# Surrogate-model predictions for known or invented materials

When a Cd3Hf gate on SiO2 is calculated with ML-r²SCAN (remark: a learned potential made the glass), the ideal work of separation with unrelaxed surfaces is 0.29 J m⁻².